Estimates, from a fitted model

Columns: ML-estimated fundamental band gap [eV]; ML-estimated melting point [K]; ML-estimated ΔH_f [eV/atom]
monoclinic Al$_2$Te$_{0.6}$Se$_{2.4}$ (Cc, No. 9): 2.9 1380 -1.0
trigonal Ag$_2$GaAlO$_{2.32}$Se$_{1.68}$ (P$\bar{3}$m1, No. 164): 1.9 1309 -1.3
Mg$_2$GaAgSe$_4$: 2.4 1285 -1.0
CsYSiS$_4$: 3.8 1412 -1.7
orthorhombic SrLu$_2$Se$_4$ (Pnma, No. 62): 2.3 1856 -2.1
LiVGeO$_5$: 2.9 1138 -2.3
rhombohedral Al$_2$Cd$_2$S$_5$ (R3m, No. 160): 3.4 1321 -1.1
Mn$_2$NbBrO$_4$: 2.8 1592 -2.3